Rough figures, taken from calculations and perturbed at random

ferroelectric orthorhombic HfO2, Zr(Hf)–V(O)
functional: approximate HSE06 hybrid DFT
trap level Et − Ev (−/2−): 5.25 eV